# A fitted model's guesses

Ca2ScBiO6 (P21/c); ML-r2SCAN; Debye temperature from the first moment of the phonon density of states 614 K